Values estimated by a neural network for possibly hypothetical materials (not first-principles results).

ML-r2SCAN meta-GGA run on Sc4Re4C7 [R3m] finished: K_0 = 257 GPa
ML-r2SCAN+rVV10 run on Y(0001)/ZrC(110) (rock salt structure) interface (remark: this method failed a lab check) finished: work of separation (WoS) = 4.0 J/m^2
ML-r2SCAN+rVV10 run on a-Pb0.71Nb0.16Al0.13O1.305 (remark: a learned potential made the glass) finished: E = 36 GPa
ML-r2SCAN meta-GGA run on In4Sn3S12 [P-1] (remark: without LO-TO splitting) finished: top zone-centre optical mode = 349 cm-1
ML-HSE06 hybrid DFT run on Ca3Al2Ti3O12(100) slab [Ia-3d, No. 230], from the bulk band edges finished: ionization energy = 7.7 eV
ML-r2SCAN with HSE06's shift run on a-Sb6Si45Te49 (remark: a learned potential made the glass; this method failed a lab check) finished: predicted optical band gap (Tauc) = 1.0 eV
ML-r2SCAN+rVV10 run on Fe(110)/MoSi2(001) (molybdenum disilicide structure) interface (remark: this method failed a lab check) finished: work of separation (WoS) = 4.3 J/m^2
ML-r2SCAN meta-GGA run on Sr3RuCu2 [Cmcm] finished: formation energy per atom = 0.0 eV atom⁻¹
ML-r2SCAN+rVV10 with HSE06 band edges run on monolayer GeSe on ZrSiTe (remark: this method failed a lab check) finished: barrier height Φ_Bn = 1.6 eV
ML-r2SCAN+U run on Be3Zn4Hf3O12S [P-43n] finished: rigidity modulus = 55 GPa
ML-r2SCAN meta-GGA run on MgRuSi2 [I4/mmm, No. 139] finished: electrical resistivity at 300 K = 28 μΩ·cm
ML-r2SCAN+rVV10 with HSE06 band edges run on Pd(001)/KMgF3(110) (cubic perovskite structure) interface finished: barrier height Φ_Bn = 4.0 eV
ML-HSE06 + spin-orbit coupling run on In0.5Al0.5As0.75Sb0.25–In0.4375Al0.4375Ga0.125As0.875P0.125 heterointerface, (001) orientation, at the in-plane lattice constant of GaSb (remark: this method failed a lab check) finished: valence band discontinuity ΔE_v (positive if higher in In0.5Al0.5As0.75Sb0.25) = 0.1 eV
ML-HSE06 + spin-orbit coupling run on AlAs0.1875P0.0625Sb0.75–AlAsSb (Sb content 75%) heterointerface, (001) orientation, at the in-plane lattice constant of InP (remark: this method failed a lab check) finished: valence band discontinuity ΔE_v (positive if higher in AlAs0.1875P0.0625Sb0.75) = 0.0 eV
ML-HSE06 + spin-orbit coupling run on HgMgSe (Hg content 68.75%)–Hg0.25Cd0.75S0.375Se0.4375Te0.1875 heterointerface, (001) orientation, at the in-plane lattice constant of MgS0.25Te0.75 (remark: this method failed a lab check) finished: valence band discontinuity ΔE_v (positive if higher in Hg0.6875Mg0.3125Se) = 0.0 eV
ML-HSE06 + spin-orbit coupling run on Si0.09375Ge0.875Sn0.03125–Si heterointerface, (001) orientation, at the in-plane lattice constant of Si0.375Ge0.625 (remark: this method failed a lab check) finished: valence band discontinuity ΔE_v (positive if higher in Si0.09375Ge0.875Sn0.03125) = 0.7 eV